Output of a DFT surrogate for possibly hypothetical materials (not calculations):

We ran ML-r²SCAN+rVV10 on a-H-In-Hf (43 at.% In and 13 at.% Hf, balance H, mass density 1.761 g cm⁻³) (remark: a learned potential made the glass) and found that its average bond length is 2.425 angstrom.

We ran ML-r²SCAN+rVV10 on glassy In0.6Hf0.27Sc0.13O1.64 (remark: a learned potential made the glass) and found that its average bond length is 2.132 angstrom.

We ran ML-r²SCAN+rVV10 on amorphous La52Ni48 oxide (remark: a learned potential made the glass) and found that its average bond length is 2.354 angstrom.

When amorphous As40Hf36Zn24 oxide is calculated with ML-r²SCAN+rVV10 (remark: a learned potential made the glass), the average bond length is 1.969 angstrom.